ML-r2SCAN+rVV10 with HSE06 band edges predicts that orthorhombic InS(010) on top of cubic SrO(100), fit 2 has a CBO (InS − SrO) of -3.73 eV.
ML-r2SCAN+rVV10 with HSE06 band edges gives cubic LaAlO₃(110) on top of cubic BaSnO₃(100) a CBO (LaAlO₃ − BaSnO₃) of 2.41 eV.
ML-r2SCAN+rVV10 with HSE06 band edges predicts that NaCl-type TmN(100) on top of tetragonal Ba₃SiO₅(001) (remark: 4f levels left out) has a CBO (TmN − Ba₃SiO₅) of -2.67 eV.
ML-r2SCAN+rVV10 with HSE06 band edges predicts that rhombohedral Al₂O₃(0001) on top of tetragonal ScVO₄(110) has a CBO (Al₂O₃ − ScVO₄) of 4.83 eV.
ML-r2SCAN+rVV10 with HSE06 band edges predicts that F-43m BN(110) on Pmn21 Ag3AsS4(010) has a CBO (BN − Ag₃AsS₄) of 2.75 eV.
ML-r2SCAN+rVV10 with HSE06 band edges gives tetragonal LaOF(001) on top of sulvanite-type Cu₃VSe₄(100) a CBO (LaOF − Cu₃VSe₄) of 3.12 eV.
ML-r2SCAN+rVV10 with HSE06 band edges predicts that cubic PbTe(100) on top of monoclinic Te₂O₅(101̄) has a CBO (PbTe − Te₂O₅) of -0.13 eV.
ML-r2SCAN+rVV10 with HSE06 band edges gives P-3m1 CaMg2Bi2(10-11) on I4/mmm Ca4Sb2O(001), fit 2 a CBO (CaMg₂Bi₂ − Ca₄Sb₂O) of 0.19 eV.
ML-r2SCAN+rVV10 with HSE06 band edges gives P63mc CdS(0001)B on R-3m RbHoSe2(10-14) (remark: 4f levels left out) a CBO (CdS − RbHoSe₂) of -0.98 eV.
ML-r2SCAN+rVV10 with HSE06 band edges gives cubic BaO(100) on top of AgAuCl₄(100) (I4/mcm) a CBO (BaO − AgAuCl₄) of 2.21 eV.
ML-r2SCAN+rVV10 with HSE06 band edges gives R3m MoS2(0001) on C2/m ZnV2O6(10-1) a CBO (MoS₂ − ZnV₂O₆) of 0.59 eV.
ML-r2SCAN+rVV10 with HSE06 band edges predicts that Fm-3m MgS(100) on Fm-3m PbTe(100) has a CBO (MgS − PbTe) of 2.08 eV.
ML-r2SCAN+rVV10 with HSE06 band edges predicts that tetragonal Cu₂ZnGeS₄(110) on top of cubic Si(100) has a CBO (Cu₂ZnGeS₄ − Si) of 0.14 eV.
ML-r2SCAN+rVV10 with HSE06 band edges gives Fm-3m CsF(100) on F-43m AlAs(110) a CBO (CsF − AlAs) of 3.04 eV.
ML-r2SCAN+rVV10 with HSE06 band edges predicts that tetragonal AlInAs₂(001) [zincblende (100)] on top of chalcopyrite MgGeP₂(110) has a CBO (AlInAs₂ − MgGeP₂) of -0.25 eV.
ML-r2SCAN+rVV10 with HSE06 band edges predicts that orthorhombic Gd₃NbO₇(010) on top of rhombohedral BaTiF₆(101̄0) (remark: 4f levels left out) has a CBO (Gd₃NbO₇ − BaTiF₆) of 1.53 eV.
ML-r2SCAN+rVV10 with HSE06 band edges gives monoclinic ZrSe₃(001) on top of cubic GaAs(110) a CBO (ZrSe₃ − GaAs) of -0.96 eV.
ML-r2SCAN+rVV10 with HSE06 band edges predicts that trigonal CaI₂(0001) on top of orthorhombic BeSiN₂(010) has a CBO (CaI₂ − BeSiN₂) of -1.87 eV.
ML-r2SCAN+rVV10 with HSE06 band edges gives Fm-3m PbSe(110) on Pm-3m KMgH3(110) a CBO (PbSe − KMgH₃) of -1.61 eV.
ML-r2SCAN+rVV10 with HSE06 band edges predicts that P-3m1 SnS2(0001) on Fd-3m Ge(100) has a CBO (SnS₂ − Ge) of 0.01 eV.
ML-r2SCAN+rVV10 with HSE06 band edges predicts that cubic ZrO₂(111) on top of cubic ZnGa₂O₄(100) has a CBO (ZrO₂ − ZnGa₂O₄) of 1.26 eV.
ML-r2SCAN+rVV10 with HSE06 band edges gives orthorhombic AlGaN₂(110) [wurtzite (10-10)] on top of trigonal Mg₃Sb₂(0001) a CBO (AlGaN₂ − Mg₃Sb₂) of 1.56 eV.
ML-r2SCAN+rVV10 with HSE06 band edges gives R-3m KSmS2(10-14) on C2/m AlNbO4(001) (remark: 4f levels left out) a CBO (KSmS₂ − AlNbO₄) of 0.40 eV.
ML-r2SCAN+rVV10 with HSE06 band edges predicts that rhombohedral BaTiO₃(112̄0) on top of ε-GaSe(0001) has a CBO (BaTiO₃ − GaSe) of 0.26 eV.